Compound & Space group & Method & Remark & Result \\
\hline
Y8Zr3S4 & No. 164 & ML-r2SCAN & - & bulk resistivity at room temperature 120 μΩ cm \\
AlGaN2 (000-1) covered by Ni4B3 & - & ML-r2SCAN with HSE06 band edges & this method failed a lab check & barrier height ΦBn 1.45 eV \\
amorphous Si79C21 at 2.537 g/cm³ & - & ML-r2SCAN+rVV10 & a learned potential made the glass & elastic modulus 154 GPa \\
SiGe2O6 & No. 41 & ML-r2SCAN+rVV10 & - & conduction-band effective mass 0.54 m_e \\
YGa2 on Ga2AsSb(001) & - & ML-r2SCAN & - & interface energy per unit area 0.29 J m⁻² \\
NaIn(NH2)4 & No. 14 & ML-r2SCAN+rVV10 & - & hole effective mass mh* 5.9 m_e \\
Al2Si & No. 140 & ML-r2SCAN & - & bulk resistivity at room temperature 6.1 μΩ cm \\
SrAg2Pa2S7 & Cc & ML-r2SCAN+rVV10 & - & hole effective mass mh* 1.12 m_e \\